ML estimates for possibly hypothetical materials (not simulated directly)

Ca4Ta2O9 (P21/c), W on Ta's site by ML-r2SCAN with HSE06 band edges (remark: further charges may be stable) -> (+1/0) charge transition level above the VBM 4.12 eV
Mg3Si3Ag22Ge2S24 (I-42m, No. 121) by ML-r2SCAN, averaged at 300 K, over all directions -> direction-averaged hole mass 1.72 m_0
Al5Cu5GeO12 (P2/m) by ML-r2SCAN+U -> effective mass of a hole (m*_h) 3.3 m_0
CdPbF6 (P-1), at 300 K by ML-r2SCAN -> phonon thermal conductivity of the isotopically pure crystal 1.73 W/mK
Tl dissolved in Ni at 600 K by ML-r2SCAN -> intergranular segregation free energy -0.98 eV
a-Si–La–Ta–O (19.3 at.% Si, 11 at.% La, 4.1 at.% Ta and 65.5 at.% O) by ML-r2SCAN (remark: a learned potential made the glass) -> estimated bandgap with tail states 4.31 eV
LiCuIn2Te4 (Pc, No. 7) by ML-r2SCAN+rVV10 -> formation energy per atom -0.52 eV/atom
amorphous Sb37Ge26Nb37 by ML-r2SCAN with HSE06's shift (remark: a learned potential made the glass; this method failed a lab check) -> estimated Tauc gap 1.70 eV
Sr2AlSbO6 (C2/m), O migration by the vacancy mechanism, charge: -2, path: the easiest by ML-HSE06 on a learned potential's paths -> diffusion energy barrier 0.66 eV
Cu4ZnO5 (I4/mmm) by ML-HSE06 -> formation energy per atom -0.80 eV/atom
La2BeSiO6 (Fm-3m, No. 225) by ML-r2SCAN -> estimated bandgap 4.03 eV
KGdS2 (Im-3) by ML-r2SCAN+rVV10 -> effective mass of a hole (m*_h) 1.14 m_0